Machine-learning estimates, not calculations

cubic ScPt3 (111)/hexagonal Cr2AlC (0001) interface by estimated r2SCAN+rVV10 → interfacial work of separation 5.17 J/m2
α-Th (100)/orthorhombic HfSi (110) interface by estimated r2SCAN+rVV10 → interfacial work of separation 2.52 J/m2
tetragonal AlInAs2 (112) [zincblende (110)]/rock-salt KF (100) interface by estimated r2SCAN+rVV10 → interfacial work of separation 0.28 J/m2
Mg (0001) coating on PdCoO2 (01−12) by estimated r2SCAN+rVV10 (remark: this method has passed no lab check, and failed one on pairs that react) → interfacial work of separation 2.42 J/m2
tetragonal Nb5Ge3 (110)/orthorhombic ScAlO3 (100) interface by estimated r2SCAN+rVV10 (remark: this method failed a lab check: work of separation) → interfacial work of separation 1.8 J/m2
β-Mo2N (001)/cubic HoTl (100) interface by estimated r2SCAN+rVV10 → interfacial work of separation 3.14 J/m2
cubic NbN (100)/tetragonal BaNb7O9 (001) interface by estimated r2SCAN+rVV10 → interfacial work of separation 1.19 J/m2
cubic CoSi2 (110)/cubic CsPbF3 (110) interface by estimated r2SCAN+rVV10 (remark: this method failed a lab check: work of separation) → interfacial work of separation 0.92 J/m2
AlB2-type YbSi2 (11-20)/cubic Mg3NF3 (100) interface by estimated r2SCAN+rVV10 (remark: this method failed a lab check: work of separation) → interfacial work of separation 0.78 J/m2
orthorhombic TiSi (001)/hexagonal AuSn (0001) interface by estimated r2SCAN+rVV10 → interfacial work of separation 2.55 J/m2
P4/mmm PdHg(110) on I4/mmm Y2BiO2(103) by estimated r2SCAN+rVV10 → interfacial work of separation 1.22 J/m2
hexagonal Be (0001)/hexagonal ZrB2 (10-11) interface by estimated r2SCAN+rVV10 → interfacial work of separation 2.91 J/m2